{"formula": "a-As18Te14Se68 (at.%)", "xc": "ML-r2SCAN with HSE06's shift", "remark": "a learned potential made the glass; this method failed a lab check", "predicted Tauc optical gap [eV]": 1.18}
{"formula": "amorphous P12Se58S30", "xc": "ML-r2SCAN with HSE06's shift", "remark": "a learned potential made the glass; this method failed a lab check", "predicted Tauc optical gap [eV]": 1.73}
{"formula": "a-(Al2O3)0.523(Nb2O5)0.346(HfO2)0.131", "xc": "ML-r2SCAN with HSE06's shift", "remark": "a learned potential made the glass; this method failed a lab check", "predicted Tauc optical gap [eV]": 4.39}
{"formula": "amorphous Ge64Nb29Se7", "xc": "ML-r2SCAN with HSE06's shift", "remark": "a learned potential made the glass; this method failed a lab check", "predicted Tauc optical gap [eV]": 1.69}
{"formula": "a-(B2O3)0.379(TiO2)0.621", "xc": "ML-r2SCAN with HSE06's shift", "remark": "a learned potential made the glass; this method failed a lab check", "predicted Tauc optical gap [eV]": 4.30}
{"formula": "a-(Al2O3)0.661(Ta2O5)0.125(SiO2)0.214", "xc": "ML-r2SCAN with HSE06's shift", "remark": "a learned potential made the glass; this method failed a lab check", "predicted Tauc optical gap [eV]": 5.23}
{"formula": "a-(Y2O3)0.575(GeO2)0.299(BaO)0.126", "xc": "ML-r2SCAN with HSE06's shift", "remark": "a learned potential made the glass; this method failed a lab check", "predicted Tauc optical gap [eV]": 5.04}
{"formula": "a-Ta36Te36Se28 (at.%)", "xc": "ML-r2SCAN with HSE06's shift", "remark": "a learned potential made the glass; this method failed a lab check", "predicted Tauc optical gap [eV]": 1.63}